These calculated values have been blurred a little, so none is exact.

For the Mg–Ga complex (Mg_Ti–Ga_Ti) in rutile (TiO2) (remark: sensitive to the host's soft mode), the metastable transition level ε(-2/-3) measured down from the CBM expected from approximate HSE06 is 3.5 eV.
Turning to the Ta–N complex (Ta_Hf–N_O) in baddeleyite-type HfO2, the approximate HSE06 metastable transition level ε(+3/+2) measured down from the CBM amounts to 4.35 eV.
Within the approximate HSE06 approximation, the metastable transition level ε(+1/0) measured down from the CBM for O on As's site next to Si on Ga's site in zinc-blende GaAs (F-43m) takes the value about 1.29 eV.
Using approximate HSE06, we find that the metastable transition level ε(-2/-3) measured down from the CBM for a vacancy on the Ti sublattice in antiferrodistortive SrTiO3 (remark: sensitive to the host's soft mode; the perfect host can distort, which the reference lacks; v_Ti can rearrange into a lower defect) is about 1.45 eV.
